crystal  space group  case  method  remark  result
Si  P6_3/mmc  P substitutional (P_Si)  ML-r²SCAN with HSE06 band edges  further charges may be stable  ε(0/-) − Ev 1.19 eV
Au3Pd2Ca3(20-21) surface  P-62m  -  ML-DFT-r2SCAN  -  surface formation energy 0.83 J m-2
crystalline Os3Ru on a-Al2O3  -  -  ML-DFT-r2SCAN  a learned potential made the glass; this method failed a lab check  effective work function 4.93 eV
Po2S  P63mc  -  ML-GW (G0W0@r²SCAN)  -  predicted band gap Eg 0.53 eV